ScCo5S (space group P4/mmm, No. 123)
functional: ML-r²SCAN
C11: 236 GPa

C2H6Br3IrSe (space group Pnma, No. 62)
functional: ML-r2SCAN+rVV10 shifted to the HSE06 gap
birefringence at 589 nm: 0.130

PdSe2O7 (space group P2_1/c, No. 14), at a temperature of 300 K
functional: ML-r²SCAN
thermal-conductivity-weighted median phonon group velocity: 2.04 km/s

PdSn on Ge(001)
functional: ML-r2SCAN with HSE06 band edges
remark: this method failed a lab check
hole Schottky barrier: 0.02 eV

Ta (110)/Ni3C (01-12) stack
functional: ML-r2SCAN+rVV10
interfacial contact potential: 0.40 eV

Na (110)/LaSeF (0001) stack, lattice match 4
functional: ML-r2SCAN+rVV10
closest atomic contact across the interface: 2.35 Å

LiSn3SbSe5 (space group R3m)
functional: ML-r2SCAN+rVV10
predicted smallest direct gap: 0.42 eV

Rb3ScO (space group Pm-3m, No. 221)
functional: ML-r²SCAN
ε″ (interband, 0.5 eV): 18.4

Y2Cu6Sb (space group Fm-3m, No. 225)
functional: ML-r²SCAN
density of states at the Fermi energy: 0.370 per eV per atom

LaPdTaIr2 (space group I-4m2, No. 119)
functional: ML-r²SCAN
ρ × λ (best axis): 15.5 ×10⁻¹⁶ Ω m²

Li3CrTe4 (space group I-42m, No. 121)
functional: ML-r2SCAN+rVV10
Young's modulus (Y): 13.9 GPa

Re5Sb4 (space group P6/mmm)
functional: ML-r²SCAN
unsigned degree of spin polarisation at E_F: 2.9 %

Sr8RhPt2 (space group R-3m, No. 166)
functional: ML-r²SCAN
mean imaginary dielectric constant ε₂ due to interband transitions at wavelengths of 800 to 2500 nm: 25.3

AuRhInY4 (space group P4/mmm, No. 123)
functional: ML-r²SCAN
R at λ = 450 nm: 42.8 %

RbKGa2I8 (space group Imm2, No. 44)
functional: ML-r2SCAN+rVV10 shifted to the HSE06 gap
static electronic birefringence: 0.0226

Y2Mg11Si (space group P4/nmm)
functional: ML-r²SCAN
cohesion energy: 2.37 eV/atom

KNaZn3O4 (space group Cm, No. 8)
functional: ML-r²SCAN
ρ_calc: 4.44 g/cm^3

Sr2Ir2Si (space group C2/c, No. 15)
functional: ML-r²SCAN
universal elastic anisotropy index: 0.49

amorphous cobalt-tantalum-antimony (71 at.% Co, 16 at.% Ta and 13 at.% Sb)
functional: ML-r²SCAN
remark: a learned potential made the glass
mean coordination number (MCN): 12.0

ScTi2Ru3 (space group P4/mmm, No. 123)
functional: ML-r²SCAN
R at λ = 650 nm: 56.3 %

YCu4Ga (space group Cmmm, No. 65)
functional: ML-r²SCAN
Θ_D: 365 K

Tl2PtCl6 (110)/InP (110) stack
functional: ML-r2SCAN+rVV10 with HSE06 band edges
conduction band offset E_c(Tl2PtCl6) − E_c(InP): -0.35 eV

Pd4Br (space group P-42_1c, No. 114)
functional: ML-r²SCAN
phonon free energy F_ph(200 K): -10.1 meV/atom

TaTi2MnN4 (space group P6_3/mmc, No. 194)
functional: ML-r²SCAN
C44: 118.1 GPa